crystal	theory	remark	separation work [J/m^2]
bilayer MgTl2Se4	ML-r2SCAN+rVV10	this method failed a lab check	0.28